ML estimates for real and hypothetical materials

With ML-r2SCAN+rVV10, we obtain for an I4/mmm Gd2BiO2(101)/P6/mmm BaAg5(11-21) stack (remark: this method failed a lab check) a work of separation of 1.1 J m⁻².
With ML-r2SCAN+rVV10, we obtain for an I-42d CuBS2(103)/P63/mmc AuSn(10-10) stack (remark: this method failed a lab check) a work of separation of 0.8 J m⁻².
With ML-r2SCAN+rVV10, we obtain for a P-3m1 BaMg2Sb2(0001)/P6/mmm ThNi2(0001) stack, lattice match 2 (remark: this method failed a lab check) a work of separation of 2.1 J m⁻².
Calculations on an Im-3m K(110)/R-3m Bi4Te3(01-15) stack with ML-r2SCAN+rVV10 (remark: this method failed a lab check) yield a work of separation of 0.9 J m⁻².
With ML-r2SCAN+rVV10, we obtain for Fm-3m Al(100) on I41/amd TaBO4(100) (remark: this method failed a lab check) a work of separation of 1.1 J m⁻².
With ML-r2SCAN+rVV10, we obtain for a Fm-3m Au(111)/P-62m NaO(10-10) stack (remark: this method failed a lab check) a work of separation of 1.0 J m⁻².
With ML-r2SCAN+rVV10, we obtain for a Pm-3m LuMg(100)/P63/mmc Nb2AlC(0001) stack (remark: this method failed a lab check) a work of separation of 3.1 J m⁻².
With ML-r2SCAN+rVV10, we obtain for a Pm-3m ScF3(110)/Fm-3m CaF2(110) stack, lattice match 4 (remark: this method failed a lab check) a work of separation of 1.2 J m⁻².
With ML-r2SCAN+rVV10, we obtain for an I-42d CuAlS2(110)/P63/mmc WSe2(0001) stack (remark: this method failed a lab check) a work of separation of 0.2 J m⁻².
Calculations on an I41md NbAs(001)/I4/mmm Rb2HgO2(001) stack with ML-r2SCAN+rVV10 (remark: this method failed a lab check) yield a work of separation of 1.8 J m⁻².
Calculations on a C2/m MgV2O6(001)/Pnma GeS(001) stack with ML-r2SCAN+rVV10 (remark: this method failed a lab check) yield a work of separation of 0.3 J m⁻².
Calculations on a Fm-3m SrSe(100)/P4/nmm SrHBr(001) stack with ML-r2SCAN+rVV10 (remark: this method failed a lab check) yield a work of separation of 0.4 J m⁻².
With ML-r2SCAN+rVV10, we obtain for an Im-3m Na(110)/P42/mnm TiO2(100) stack (remark: this method failed a lab check) a work of separation of 1.1 J m⁻².
Calculations on a P63mc ZnS(10-10)/P-3m1 Mg3Nb6O11(0001) stack with ML-r2SCAN+rVV10 (remark: this method failed a lab check) yield a work of separation of 1.1 J m⁻².
Calculations on a Pca21 ZrO2(100)/F-43m SiGe(110) stack with ML-r2SCAN+rVV10 (remark: this method failed a lab check) yield a work of separation of 1.5 J m⁻².
With ML-r2SCAN+rVV10, we obtain for a Pm-3m TmTl(100)/R-3c AlF3(10-14) stack (remark: this method failed a lab check) a work of separation of 1.7 J m⁻².